Surrogate-model predictions

film of Pt3Sn(111) on Ti-terminated Ti2AlC(0001) (211 MAX structure); ML-predicted r2SCAN+rVV10 (remark: this method has passed no lab check, and failed one on pairs that react); work of separation: 5.03 J/m²
cubic GaN(111)A on 6H SiC(0001)A; ML-predicted r2SCAN+rVV10; work of separation: 3.9 J/m²
cubic NdHg(110) on orthorhombic ZrSi2(001); ML-predicted r2SCAN+rVV10; work of separation: 2.11 J/m²
Pnma MoGe2(001) on I4/mcm Mo5Si3(101); ML-predicted r2SCAN+rVV10; work of separation: 3.97 J/m²
P42/mnm TiO2(100) on P-1 Mg2V2O7(001); ML-predicted r2SCAN+rVV10; work of separation: 0.75 J/m²
hexagonal YGa2(10-11) on cubic ZrIr3(100); ML-predicted r2SCAN+rVV10; work of separation: 4.55 J/m²
Pnnm CrB4(001) on P42/mnm TiO2(110); ML-predicted r2SCAN+rVV10 (remark: this method failed a lab check: work of separation); work of separation: 1.56 J/m²
rhombohedral Ti5Al2C3(0001) on tetragonal Hf5Te4(100); ML-predicted r2SCAN+rVV10; work of separation: 1.81 J/m²
Tl(0001) on B-ended Mo2B(001) (CuAl2 structure); ML-predicted r2SCAN+rVV10 (remark: this method has passed no lab check, and failed one on pairs that react); work of separation: 1.58 J/m²
R-3m NiCl2(0001) on Fd-3m ZnCr2O4(110); ML-predicted r2SCAN+rVV10; work of separation: 0.3 J/m²
orthorhombic SrRuO3(010) on cubic ZnAl2O4(100); ML-predicted r2SCAN+rVV10 (remark: this method failed a lab check: work of separation); work of separation: 2.29 J/m²
orthorhombic SrCO3(100) on rhombohedral ZnPtF6(01-12); ML-predicted r2SCAN+rVV10; work of separation: 0.77 J/m²
hexagonal CuAlO2(10-10) on tetragonal WO3(001); ML-predicted r2SCAN+rVV10; work of separation: 0.46 J/m²
orthorhombic Y3Ge5(011) on tetragonal Zr5Te4(100); ML-predicted r2SCAN+rVV10; work of separation: 1.06 J/m²
trigonal Zr5Te6(10-11) on cubic ErSb(100); ML-predicted r2SCAN+rVV10; work of separation: 0.65 J/m²
cubic CoSi2(110) on cubic AlP(100); ML-predicted r2SCAN+rVV10 (remark: this method failed a lab check: work of separation); work of separation: 2.2 J/m²